ML-r2SCAN+U predicts that BaLaCoMnO₅ (No. 8) (remark: without LO-TO splitting) has a top optical phonon of 606 cm-1.
ML-r2SCAN+rVV10 predicts that BaYSn2Se (P4/nmm) has a shear modulus of 25.7 GPa.